At the ML-r2SCAN+rVV10 level, amorphous Zn0.91Sn0.09O1.09 (remark: a learned potential made the glass) shows a Young's modulus of 95 GPa.

At the ML-r2SCAN+rVV10 level, amorphous Ti0.5Ba0.45Ta0.05O1.575 (remark: a learned potential made the glass) shows a formation energy of -3.4 eV/atom.

At the ML-r2SCAN+rVV10 level, F-43m InP(110)/Fm-3m LaN(100) (remark: this method failed a lab check) shows a work of separation of 0.9 J/m².

At the ML-r2SCAN meta-GGA level, Sc9Al7Ir2Rh12 [P4/nmm] (remark: without LO-TO splitting) shows a highest zone-center phonon frequency of 377 cm-1.

At the ML-HSE06, on the structure from r2SCAN+U level, Rb2TiFeRhF12 [Imma] shows an electronic permittivity of 2.4.

At the ML-r2SCAN meta-GGA level, the (10-1) surface of Zr2TiSiO8 [P2] shows an ionization energy of 7.4 eV.

According to an ML model of a learned potential, amorphous Ge0.11Si0.21Te0.3Se0.38 has a density of 3.9 g/cm³.

According to ML-DFT (PBEsol), Na3La3Te2O12 [Ia-3d] has a shear modulus of 48 GPa.